Estimates, from a fitted model

# ML-estimated Young's modulus [GPa]; ML-estimated thermal conductivity [W/(cm K)]; ML-estimated θ_D [K]; ML-estimated highest optical mode frequency [cm^-1]; ML-estimated atomic volume [Å^3]
Fe₀.₈₈Pt₀.₁₂ 191 0.391 380 314 12.62
VCo 187 0.372 420 236 12.21
Mo₅AlB₂ 358 0.232 500 606 12.77
TaCo₀.₉₃₀₆Fe₀.₀₀₉₄ 250 0.130 330 287 14.18
La₃Ho₄TaSi₄O₂₁ 158 0.0200 430 1023 13.12
NdHfTaNbVC5 363 0.117 520 745 12.29
Ce3Y0.25Ga3.75Ge6 103 0.073 270 253 21.1
Ti0.99Zr0.01 120 0.213 400 220 17.71
N₀.₃₃Fe₀.₂₁₃₄Co₀.₀₀₆₆In₀.₄₅ 135 0.051 320 585 15.09
Al₀.₈Co₆.₂₉Ni₀.₀₃W₀.₈₈ 264 0.201 450 311 11.55
Nb₀.₀₆V₀.₉₄C [Fm3̄m, no. 225] 460 0.345 930 676 9.41
SrC₁₀ [Im3̄, no. 204] 235 0.53 600 1600 10.51
V₂PbN 130 0.124 270 533 13.76
GaC₂N 302 1.07 770 1246 10.23
Ba₀.₀₈Ca₀.₉₂Cu₃Ti₄O₁₂ 266 0.0310 630 759 10.12
Y₂Tm₃In₅Cu₄ 103 0.208 260 208 21.3
Sr₂LaCo₄AsP₄ 140 0.134 370 372 18.25
NbCr2SbO8 275 0.051 610 850 10.77
Ti₃P₂C₃O₂ 192 0.110 540 974 12.14
Sn0.08In0.72Co6.32W0.88 218 0.130 370 285 12.24
TaSb₀.₀₉₆₄N₀.₈₆₇₆ [Fm3̄m, no. 225] 328 0.218 340 593 11.58
Zr₀.₇₅Y₀.₂₅O₁.₉₂₆ 221 0.0233 560 760 12.06
Ti₀.₀₄Zr₀.₉₆C 399 0.313 710 521 13.14
Si₀.₀₁Al₀.₉₉ 78 2.10 430 323 16.58